Estimates, from a fitted model

For each compound: ML-estimated total thermal conductivity [W/(m K)]; ML-estimated melting point [kelvin]; ML-estimated enthalpy of formation ΔH_f [eV/atom]; ML-estimated incompressibility [GPa]
CsK5Te3 (cesium potassium telluride): 1.3 1100 -1.23 13.5
Ba4Zr2.98Hf0.02S10 (barium zirconium hafnium sulfide): 0.9 1800 -2.11 68
Cd2Ge (cadmium germanide): 12 710 0.01 59
Gd2.7Dy0.3GaO6 (gadolinium dysprosium gallium oxide): 2.8 2200 -3.44 142
Ba6Zn4GeAs8: 1.0 1500 -0.95 44.7
BeAl1.98Cr0.02O4 (beryllium aluminum chromium oxide): 29 2200 -3.42 243
Y1.7La0.3Si2O7: 3.1 2000 -3.60 146
PdSe0.8Te0.2O3: 3.2 870 -0.84 30.2
Na6Tl2As3: 1.0 880 -0.43 26.4
MgH5C3O2 [P21/c]: 2.7 480 -0.73 19.4
KCaF3 (potassium calcium fluoride) [Pm-3m]: 4.4 1400 -3.73 50
Nd2Li2O7 (neodymium lithium oxide): 2.6 1400 -2.46 95
FeSiAs2: 9 1200 -0.18 90
SrLa2O4 (strontium lanthanum oxide): 1.9 2300 -3.52 91
AgTe2 (silver telluride): 6.6 800 -0.05 47.1
FeGeS3: 3.1 1100 -0.53 39.4